Surrogate-model predictions

We ran estimated HSE06 hybrid DFT on the Ga self-interstitial complexed with a vanadium interstitial defect in zinc-blende GaAs (remark: shallow levels aren't counted) and found that its double donor level (2+/+) above Ev is 0.76 eV. We ran ML-HSE06 hybrid DFT on Mo on Ga's site next to Zn on Ga's site in wurtzite GaN [P63mc] and found that its association energy for Mo_Ga[+] + Zn_Ga[-] ⇌ (Mo_Ga–Zn_Ga)[0] (energy released on pairing) is 0.59 eV. When Ga at the In position complexed with Na at the In position in c-In₂O₃ is calculated with surrogate HSE06 hybrid DFT, the association energy for Ga_In[0] + Na_In[2-] ⇌ (Ga_In–Na_In)[2-] (energy released on pairing) is 0.11 eV. We ran ML-predicted HSE06 hybrid DFT on Be at the B position complexed with Ge at the B position in zinc-blende BN and found that its association energy for Be_B[-] + Ge_B[+] ⇌ (Be_B–Ge_B)[0] (energy released on pairing) is 0.72 eV. When B at the Sr position complexed with Ca at the Sr position in tetragonal SrTiO₃ [I4/mcm] is calculated with ML-estimated HSE06 hybrid DFT (remark: shallow levels aren't counted), the double donor level (2+/+) above Ev is 0.36 eV. When S at the O position complexed with a Be interstitial defect in α-Al₂O₃ [R3̄c] is calculated with surrogate HSE06 hybrid DFT (remark: shallow levels aren't counted), the transition level (4+/2+) above Ev is 0.94 eV. When Re at the Zn position complexed with a Cl interstitial defect in zincite (ZnO) is calculated with estimated HSE06 hybrid DFT, the association energy for neutral defects (energy released on pairing) is -0.03 eV. We ran surrogate HSE06 hybrid DFT on C on Si's site next to Cl on Si's site in 3C-SiC [F-43m] and found that its association energy for C_Si[0] + Cl_Si[+] ⇌ (C_Si–Cl_Si)[+] (energy released on pairing) is 0.73 eV.